These calculated values have been blurred a little, so none is exact

Lu on Hf's site next to Sr on Hf's site in monoclinic HfO2 (P21/c) was studied in approximate HSE06 hybrid DFT, where its binding energy Eb (isolated defects minus complex) for Lu(Hf)⁻ + Sr(Hf)²⁻ → (Lu(Hf)-Sr(Hf))³⁻ equals -0.95 eV. A complex of an interstitial H atom and Cl substituting for O in monoclinic ZrO₂ (P2₁/c) was studied in approximate HSE06 hybrid DFT, where its binding energy Eb (isolated defects minus complex) for Cl(O)⁺ + Hᵢ⁺ → (Cl(O)-Hᵢ)²⁺ equals 0.02 eV. Within approximate HSE06 hybrid DFT, a complex of Li substituting for Zn and Li substituting for Zn in InGaZnO₄ (P2/m) (long-range-ordered alloy) (remark: the host may rearrange around Li_Zn–Li_Zn(0)) is found to have a binding energy Eb (isolated defects minus complex) for Li(Zn)⁰ + Li(Zn)⁰ → (Li(Zn)-Li(Zn))⁰ of 0.62 eV. Within approximate r2SCAN meta-GGA, Ge interstitial migration in MgO (q = +2) is found to have a migration barrier in all three dimensions of 2.09 eV. Within approximate HSE06 hybrid DFT, Au on Si's site next to In on Si's site in diamond cubic Si (Fd-3m) is found to have a binding energy Eb (isolated defects minus complex) for Au(Si)⁺ + In(Si)⁻ → (Au(Si)-In(Si))⁰ of 1.14 eV. Within approximate HSE06 hybrid DFT, a complex of a vacancy on the Al sublattice and Ga substituting for Al in AlN (remark: Ga_Al–v_Al can rearrange into a lower defect) is found to have a transition level ε(−/2−) measured from the VBM of 2.46 eV. A vacancy on the In sublattice in InP was studied in approximate HSE06 hybrid DFT (remark: v_In can rearrange into a lower defect), where its transition level ε(2−/3−) measured from the VBM equals 0.88 eV. Within approximate HSE06 hybrid DFT, Si on In's site next to interstitial H in CuAu-I ordered InGaAs2 (P-4m2) (an ordered alloy) is found to have a transition level ε(2+/0) measured from the VBM of 0.37 eV. Within approximate HSE06 hybrid DFT, Cl on O's site next to Si on Al's site in alpha-Al2O3 (R-3c) (remark: Cl_O–Si_Al(-2) has rearranged away from the named sites; the host may rearrange around Cl_O–Si_Al(-2); the host may rearrange around Cl_O(-1)) is found to have a binding energy Eb (isolated defects minus complex) for Cl(O)⁻ + Si(Al)⁻ → (Cl(O)-Si(Al))²⁻ of 2.34 eV. Within approximate HSE06 hybrid DFT, a complex of a vacancy on the O sublattice and C substituting for N in sinoite (Si₂N₂O) is found to have a transition level ε(−/2−) measured from the VBM of 6.55 eV. Within approximate HSE06 hybrid DFT, Cl on C's site next to N on C's site in 4H-SiC (P63mc) is found to have a transition level ε(2+/+) measured from the VBM of 2.07 eV. Within approximate HSE06 hybrid DFT, C substituting for O in HfZrO₄ (Pc) (long-range-ordered alloy) (remark: the host may rearrange around C_O(+6); C_O(+6) may not be converged; the host may rearrange around C_O(+4)) is found to have a transition level ε(6+/4+) measured down from the CBM of 3.32 eV. A complex of P substituting for Si and B substituting for Ge in zinc-blende SiGe (long-range-ordered alloy) was studied in approximate HSE06 hybrid DFT (remark: P_Si(+1) can rearrange into a lower defect), where its binding energy Eb (isolated defects minus complex) for EF at the CBM equals 0 eV. Be interstitial migration in WS₂ (P6₃/mmc) (bulk 2H, q = +2) was studied in approximate r2SCAN meta-GGA, where its 2D migration barrier in the (0 0 1) plane equals 0.47 eV. Within approximate HSE06 hybrid DFT, Ti substituting for Ga in beta-Ga₂O₃ is found to have a transition level ε(+/0) measured from the VBM of 3.17 eV. A complex of N substituting for O and Hf substituting for Ge in alpha-quartz GeO₂ (P3₁21) was studied in approximate HSE06 hybrid DFT, where its binding energy Eb (isolated defects minus complex) for neutral pair from neutral constituents equals -0.76 eV.